Estimates from a network trained on simulations for possibly hypothetical materials (not first-principles results):

Q: What does ML-r²SCAN with HSE06 band edges give for ScCu/F-terminated diamond(111) (remark: this method failed a lab check)?
A: The Schottky barrier height for electrons is 0.62 eV.

Task: estimate the ML-r²SCAN+rVV10 result for Er2SeTe (R3m, no. 160).
Answer: formation energy per atom -1.79 eV per atom

Q: What does ML-r2SCAN give for Ga7InP8 (F-43m, no. 216)?
A: The optical permittivity ε_opt is 9.5.

Task: estimate the ML-r2SCAN result for the SiO2/TiMo interface (remark: a learned potential made the glass).
Answer: unrelaxed work of adhesion 2.85 J/m2